At the ML-r²SCAN+rVV10 with HSE06 band edges level, V$_6$Si$_5$ (010) on top of InAs (110) (remark: this method failed a lab check) shows an electron injection barrier of -0.42 eV.
At the ML-r²SCAN+U level, LiHgO (space group I4/mmm, #139) (remark: without LO-TO splitting) shows a top zone-centre optical mode of 611 cm-1.
At the ML-r²SCAN level, a dilute Pd dopant in Mn (space group I$\bar{4}$3m, #217) shows a heat of solution ΔH$_{sol}$ from the pure element of -0.81 eV.
At the ML-r²SCAN and r²SCAN+rVV10 level, ordered MgTe$_{0.5}$S$_{0.5}$ (space group I$\bar{4}$2d, #122) shows an electronic contribution to the dielectric constant of 4.51.
According to ML-r²SCAN+rVV10 with HSE06 band edges, a Ti (0001)/pseudobrookite-structured Ta$_3$N$_5$ (110) stack has an electron injection barrier of 0.25 eV.
According to an ML model of the study of a defect (r²SCAN, against HSE06's band edges, with one trapped carrier's self-interaction removed), Ag on Be's site in ZnBeS2 (space group R3m) (remark: further charges may be stable) has a defect formation energy at mid-gap under the most favorable growth conditions of -0.16 eV.
According to ML-r²SCAN, Mg$_2$Cd$_3$P$_{10}$Se$_8$N$_{12}$ (space group Fdd2, #43) has an electronic contribution to the dielectric constant of 5.04.
At the ML-r²SCAN level, Ta$_{0.53}$Ag$_{0.4}$Ge$_{0.07}$ metallic glass (remark: a learned potential made the glass) shows a static k value of 18.8.
According to ML-r²SCAN, Ba$_2$(BO$_3$)Br (space group P$\bar{3}$m1, #164) has a valence-band hole effective mass of 2.27 m_e.
According to ML-r²SCAN+rVV10, ordered MgSe$_{0.8}$S$_{0.2}$ (space group P3m1, #156) (at T = 300 K) has a k$_L$ (no isotope scattering) of 15.0 W/(m K).
At the ML-r²SCAN with HSE06 band edges level, Ni$_5$Ga$_3$/ZnTe (001) (remark: this method failed a lab check) shows an electron injection barrier of 1.27 eV.
At the ML-r²SCAN level, MgNb2SiO8 (space group I-4m2) (temperature: 300) shows a lattice contribution to the thermal conductivity at room temperature (directional average, single isotope per element, r2SCAN + BTE) of 5.3 W/(m K).
At the ML-r²SCAN level, a neutral Co vacancy in Rh7Co (space group Im-3m) (Co-rich) shows a defect formation energy of 1.85 eV.
At the ML-r²SCAN level, HoO2 (space group P-1) (temperature: 300) shows a lattice contribution to the thermal conductivity at room temperature (directional average, single isotope per element, r2SCAN + BTE) of 9.0 W/(m K).
According to ML-r²SCAN+rVV10, the (112) surface of Ge3AsTe2 (space group I4/mmm) has a vacuum work function of 4.63 eV.
According to ML-HSE, Pt$_3$TiO$_8$(0001) (space group R$\bar{3}$m, #166) (from the bulk band edges) has an ionisation energy of 8.50 eV.